Estimated by a model fitted to DFT

β-Si3N4, +2 state of C(i) by ML-r2SCAN => hopping barrier for long-range diffusion 0.96 eV
zinc-blende InP, nearest-neighbor pair of a Co atom at an interstitial site and N replacing a P atom by ML-estimated HSE06 => complex binding energy, N_P(0) + Co_i(+1) → N_P–Co_i(+1) 0.16 eV
C (Fd-3m), migration of interstitial Cr, diamond-cubic, charge 0 by ML-estimated r2SCAN => activation energy for migration 2.65 eV
Al2O3 (R-3c), +1 state of interstitial Fe atoms, corundum by surrogate r2SCAN => rate-limiting migration barrier 2.74 eV
monoclinic HfO2 (P21/c), nearest-neighbor pair of a Na_i interstitial and Be replacing a Hf atom by surrogate HSE06 (remark: shallow levels aren't counted) => energy of the +2/+1 transition above the valence band top 0.42 eV
4H-SiC (P63mc), In on C's site next to Nb on C's site by ML-HSE06 => binding energy at E_F = the conduction band's bottom 0.31 eV
α-quartz SiO2, B replacing a Si atom next to a Cu interstitial by ML-predicted HSE06 => fixed-charge binding energy for B_Si(0) + Cu_i(+1) → B_Si–Cu_i(+1) 2.52 eV
monoclinic ZrO2, P on the O site next to a Cu atom at an interstitial site by ML-HSE06 (remark: shallow levels aren't counted) => transition level above valence band (0/-2) 4.81 eV
hexagonal La2O3 (P-3m1), Se occupying one O site in the first coordination shell of substitutional Sr on the La site by ML-HSE06 => binding energy with the Fermi level at mid-gap 0.21 eV
cubic In2O3, vacancy of In next to interstitial O by ML-HSE06 (remark: shallow levels aren't counted) => transition level above valence band (+1/0) 1.52 eV
wurtzite AlN, Cl on N's site next to interstitial H by surrogate HSE06 => binding energy (positive if they attract) (Cl_N(0) + H_i(-1) → Cl_N–H_i(-1)) 0.52 eV
HfZrO4, -2 state of Si in interstitial configuration, ordered ferroelectric by ML-estimated r2SCAN => diffusion barrier 1.01 eV
zinc-blende GaP (F-43m), single Be atom replacing Ga and Al at a site normally held by Ga side by side by ML-predicted HSE06 => pair binding energy at total charge -1 0.01 eV
β-Ga2O3, complex of a C atom occupying a Ga site and Te replacing an O atom by ML-predicted HSE06 => neutral binding energy 1.47 eV
wurtzite GaN, Sn_Ga-Y_Ga pair by estimated HSE06 => complex binding energy with E_F at the valence band's top -0.03 eV
h-BN (P63/mmc), single N vacancy adjacent to a single N atom replacing B by ML-HSE06 => fixed-charge binding energy for N_B(0) + v_N(+1) → N_B–v_N(+1) 2.3 eV
bixbyite Sc2O3, Sr on Sc's site next to interstitial H by ML-predicted HSE06 => binding energy of the neutral pair 5.07 eV
silicon, Re on Si's site next to interstitial Cu by estimated HSE06 (remark: shallow levels aren't counted) => E(+3/+2) − E_VBM 0.02 eV
zincite (ZnO), Cu on Zn's site next to Y on Zn's site by ML-HSE06 (remark: shallow levels aren't counted) => thermodynamic +1/0 level above the valence band 2.23 eV